ML-r2SCAN with HSE06 band edges predicts that the interface between BeCu and AlGaN2 (000-1) (remark: this method failed a lab check) has a Schottky barrier Φn of 2.03 eV. ML-r²SCAN predicts that the Cu host with I solute at T = 450 K has a grain boundary segregation free energy of -1.31 eV. ML-r2SCAN+U gives orthorhombic Mg2TeO4(110) (Cmce) a γ_surf of 0.64 J/m2. ML-r²SCAN gives CaLaNi6Pd2C2 (P6/mmm) a bare plasma frequency ωpl of 2.73 eV. ML-HSE06 on a learned potential's paths predicts that migration of the chlorine vacancy in tetragonal Na2ThBr4Cl2 (P4_2/mnm) (ion charge: -1, path: the easiest) has a diffusion barrier of 0.68 eV. ML-r²SCAN predicts that the interface between RhIn and Ge (110) has an interfacial energy of 0.52 J/m2. ML-r2SCAN+rVV10 with HSE06 band edges predicts that R-3m Ba3P2O8 (01-15) covered by Im-3m Nb (110) (remark: this method failed a lab check) has a Schottky barrier Φn of 2.15 eV. ML-HSE06 + SOC predicts that InAs1−xPx (x = 0.1875)/GaSb grown on AlSb(001) (remark: this method failed a lab check) has a VBO (InAs0.8125P0.1875 − GaSb) of -0.56 eV. ML-r2SCAN with HSE06's shift predicts that amorphous Al73Ge22Ni5 oxide (remark: a learned potential made the glass; this method failed a lab check) has a predicted Tauc gap of 4.72 eV. ML-HSE06 predicts that tetragonal LiCuNiF6 (P4_2nm) has a predicted band gap Eg of 2.58 eV. ML-r2SCAN with HSE06 band edges gives interstitial nitrogen in orthorhombic TiZnN2 (Pmc2_1) (remark: further charges may be stable) a (+/0) charge transition level above the VBM of 1.14 eV. ML-r2SCAN+rVV10 with HSE06 band edges predicts that Cmcm La3TaO7(110) on R-3c Al2O3(0001) has a VBO (La3TaO7 − Al2O3) of 1.14 eV. ML-r2SCAN+rVV10 with HSE06 band edges predicts that a Cu (111)/MgAl2O4 (001) (spinel structure) stack has a Schottky barrier Φn of 3.35 eV. ML-r2SCAN+rVV10 gives glassy (SrO)0.837(K2O)0.105(P2O5)0.058 (remark: a learned potential made the glass) a density ρ of 4.15 g/cm^3. ML-r²SCAN predicts that triclinic Li3BiO3 (P-1) has a shear modulus G of 27.0 GPa. ML-r²SCAN predicts that a neutral Zr vacancy in Y17CrZr6O36 (P1) (Zr-rich) has an E_form of 1.88 eV.